Estimates, from a fitted model

For each compound: ML-estimated highest zone-centre phonon frequency [THz]; ML-estimated bulk modulus K [gigapascals]; ML-estimated formation enthalpy [eV atom⁻¹]; ML-estimated room-temperature thermal conductivity [W/(m K)]
Ba₀.₆Ca₀.₄F₂ = 11.0 62 -4.22 3.0
Ba₄OPSb = 9.27 38.8 -1.66 0.76
P3̄m1 Nb₂S₉Sr₃Zn = 13.0 62 -1.60 0.80
Mo5S6 = 12.5 65 -0.71 3.7
O₁₁Te₄Y₂ = 23.7 60 -2.02 1.6
CrO₅TeY = 23.1 99 -2.44 2.0
B₆W = 31.8 269 -0.20 58
Mn0.7Fe0.3CO3 = 44.0 110 -1.73 3.4
Na₃O₆SbZn₂ = 18.4 103 -1.87 2.7
In₀.₃₅Al₀.₆₅As = 11.0 72 -0.49 7.8
Ga₂Mn = 7.90 79 -0.19 12
LiSe2Cl = 10.8 19.0 -0.84 1.3
CaIr₀.₈₃Rh₀.₁₇O₃ = 20.4 171 -1.94 3.4
SrGaF5 = 18.2 53 -3.51 2.1
Na3Y2B2Cl3O18 = 42.8 48.5 -1.57 1.7
FeLaO₅Sr₂ = 20.0 114 -2.95 3.1
TeBr₂ (tellurium dibromide) = 6.63 13.2 -0.32 1.0
Ag₂FeGeS₄ = 11.4 62 -0.42 0.78
B₃LiSb₆Sr₄ = 24.5 37.2 -0.56 1.5
Immm CaYb2NiO5 = 20.6 139 -3.03 3.7
CoAg(SO4)2 = 36.9 62 -1.33 2.1
Nd₂O₉Pt₃ = 20.1 186 -1.83 5.9
Na₀.₂Ag₀.₈Br = 4.27 30.7 -0.76 0.39
SmS₂ (samarium disulfide) = 11.0 85 -1.99 2.1